Output of a DFT surrogate for possibly hypothetical materials (not calculations)

1. LiInTe3S6 in #129: ML-r2SCAN+rVV10 hole mass 0.56 m_e
2. PbGa2Cl4 in #65: ML-r2SCAN+rVV10 hole mass 0.37 m_e
3. K2LaAcS4 in #10: ML-r2SCAN+rVV10 hole mass 1.65 m_e
4. C7H12N4O3Cu in #4: ML-r2SCAN+rVV10 hole mass 14.2 m_e
5. Al2Te4O11 in #14: ML-DFT-r2SCAN hole mass 2.86 m_e
6. KLiMg2Sb2 in #99: ML-r2SCAN+rVV10 hole mass 0.56 m_e
7. C8H12Cu2O2Zn2 in #36: ML-r2SCAN+rVV10 hole mass 3.8 m_e
8. Ca3AlSb3 in #64: ML-r2SCAN+rVV10 hole mass 0.50 m_e
9. Pb(SeH)Br in C2/m: ML-r2SCAN+rVV10 hole mass 0.77 m_e
10. K7O2I2Br in #139: ML-r2SCAN+rVV10, averaged at 300 K mean hole mass 1.90 mₑ
11. HgCd4Se4S in F-43m: ML-r2SCAN+rVV10 hole mass 0.77 m_e
12. Li15Y13I3Br3N18 in #44: ML-DFT-r2SCAN hole mass 1.42 m_e
13. BiTa7O19 in #182: ML-DFT-r2SCAN hole mass 3.6 m_e
14. Mg6Co2NiP2O15 in #9: ML-r2SCAN+U hole mass 12.7 m_e
15. TlBiMnCl6 in #149: ML-r2SCAN+U+rVV10 hole mass 1.93 m_e
16. KLuBeS3 in #63: ML-DFT-r2SCAN hole mass 0.82 m_e